Rough figures, taken from calculations and perturbed at random.

The short answer is that the approximate r²SCAN activation barrier for 3D migration (upper bound) for C migration by the vacancy mechanism in GeO2 (P3121, α-quartz, on O's site, paired with a vacancy of O, charge -2) is about 3.26 eV.
We consider diffusion of interstitial Mo in β-Ga2O3 (q=+2, unpaired electrons: 2) (remark: In r2SCAN a form with the displaced host atom further from the guest, or the host further rearranged, lies up to 0.3 eV below the lowest compact form), for which the approximate r²SCAN diffusion barrier in the (1 0 0) plane (upper limit) is 2.1 eV.
Approximate r²SCAN predicts the activation barrier for 3D migration (upper bound) for N-vacancy-assisted migration of N-site C in wurtzite AlN (q=+2) to be 3.22 eV.
We consider diffusion of interstitial H in wurtzite BeO (q=-1), for which the approximate r²SCAN activation barrier for 3D migration (upper bound) is about 1.8 eV.
If approximate r²SCAN is used for diffusion of interstitial vanadium in 4H-SiC (q=0, unpaired electrons: 1) (remark: The lowest form's or the saddle's largest moves, in the smaller cell and then in HSE06, add up to over 0.8 Å, so HSE06's value is less sure), the resulting activation barrier for 3D migration (upper bound) is 4.07 eV.
Applied to Hf-vacancy-assisted migration of Hf-site Sc in monoclinic HfO2 (q=-5) (remark: The guest and the vacancy have formal charges of one sign, so they may repel, and be kept together only by the definition), approximate r²SCAN gives the activation barrier for 3D migration (upper bound) as about 4.3 eV.
Question: For Zr-vacancy-assisted migration of Zr-site In in monoclinic ZrO2 (q=-5) (remark: The guest and the vacancy have formal charges of one sign, so they may repel, and be kept together only by the definition), what is the diffusion barrier in the (1 0 0) plane (upper limit) in approximate r²SCAN? Answer: about 2.73 eV.
We consider diffusion of interstitial In in zircon-type HfSiO4 (q=+1), for which the approximate r²SCAN activation barrier for 3D migration (upper bound) is about 1.90 eV.
Applied to Al-vacancy-assisted migration of Al-site Ca in wurtzite AlN (q=-4) (remark: The guest and the vacancy have formal charges of one sign, so they may repel, and be kept together only by the definition), approximate r²SCAN gives the activation barrier for 3D migration (upper bound) as about 3.2 eV.
The value we adopt for the approximate r²SCAN activation barrier for 3D migration (upper bound) of diffusion of interstitial C in α-quartz GeO2 (q=0) is 2.57 eV.
The approximate r²SCAN number for the diffusion barrier in the (1 0 0) plane (upper limit) of diffusion of interstitial Ga in θ-Al2O3 (q=+3) is 1.67 eV.
The approximate r²SCAN prediction for the diffusion barrier in the (0 1 0) plane (upper limit) of diffusion of interstitial Au in ordered ferroelectric HfZrO4 (q=-1) (remark: In r2SCAN a form with the displaced host atom further from the guest, or the host further rearranged, lies up to 0.1 eV below the lowest compact form) is about 1.8 eV.
Based on approximate r²SCAN, the activation barrier for 3D migration (upper bound) for Ca migration by the interstitial mechanism in YF3 (Pnma, orthorhombic, charge +2) is estimated at about 2.08 eV.
In the case of diffusion of interstitial Ni in α-quartz GeO2 (q=+2, unpaired electrons: 2), the activation barrier for 3D migration (upper bound) from approximate r²SCAN is about 1.11 eV.
For diffusion of interstitial Na in 4H-SiC (q=+1), the activation barrier for 3D migration (upper bound) at the approximate r²SCAN level of theory is about 3.6 eV.
Within the approximate r²SCAN approximation, the activation barrier for 3D migration (upper bound) for P migration by the interstitial mechanism in GaN (P63mc, wurtzite, charge +3) takes the value 1.91 eV.
